Surrogate-model predictions

Ruthenium interstitial migration in monoclinic hafnium oxide (HfO2) in P2_1/c, #14 (monoclinic, 3+ charge state) was studied in ML-r²SCAN, where its migration barrier equals 3.32 eV. Within ML-HSE06, the complex formed by a vanadium dopant on a carbon site and a fluorine dopant on a silicon site in 4H-silicon carbide (remark: shallow levels aren't counted) is found to have a (-1/-2) level relative to the valence band maximum of 2.48 eV.